Values estimated by a neural network for known or invented materials (not calculations):

According to an ML model of a dielectric-dependent hybrid+SOC, the junction between β-AlInₓGa₁₋ₓO₃ (x = 0.25) and β-(AlₓGa₁₋ₓ)₂O₃ (x = 0.75) on a (010) β-Ga₂O₃ substrate (remark: this method failed a lab check) has a VBM of the first layer relative to the second layer of 0.05 eV.
According to an ML model of an optimally tuned hybrid with spin-orbit coupling, AgHg2BSe4 (Pmn21) has an estimated band-gap energy of 1.02 eV.
According to ML-HSE06+SOC, the junction between InAs₁₋ₓPₓ (x = 0.6875) and AlAs on a (001) InP substrate (remark: this method failed a lab check) has a CBM of the second layer relative to the first layer of 0.48 eV.
According to ML-r2SCAN+rVV10, Nb₄Si₂Sn₅PbO₁₆F₁₂ (P1̄) has a hole effective mass mp* of 2.61 mₑ.
At the ML-r2SCAN on a learned potential's paths level, phosphorus diffusing interstitially in ScRhP (Pnma) (path: the easiest) shows a migration energy ΔEm of 1.28 eV.
According to an ML model of a dielectric-dependent hybrid+SOC, the junction between β-(AlₓGa₁₋ₓ)₂O₃ (x = 0.25) and β-AlₓIn₁₋ₓGaO₃ (x = 0.75) on a (001) β-In₀.₅Ga₁.₅O₃ substrate (remark: this method failed a lab check) has a CBM of the second layer relative to the first layer of 0.11 eV.
According to ML-DFT-PBEsol, the (20-1) surface of TiW2Fe (C2/m) has an electron work function of 3.94 eV.
According to ML-r2SCAN+rVV10, the (110) surface of AgPSe3 (C2/m) has an ionization potential (IP) of 5.50 eV.
At the ML-DFT-r2SCAN level, Ba₂Re₆S₁₁ (Pmmn) shows a hole effective mass mp* of 1.81 mₑ.
At the ML-HSE06+SOC level, the junction between AlₓGa₁₋ₓSb (x = 0.9375) and ZnTe on a (001) GaSb substrate (remark: this method failed a lab check) shows a CBM of the second layer relative to the first layer of 0.07 eV.
At the ML-r2SCAN+U+rVV10 level, TeC2O4·2H2O (C2/c) shows a hole effective mass mp* of 3.5 mₑ.
According to ML-DFT-r2SCAN, the point defect v_Zn⁰ in Mg₂Pt₃Zn₄ (C2/m) (Zn-rich growth conditions) has a ΔEf of 0.85 eV.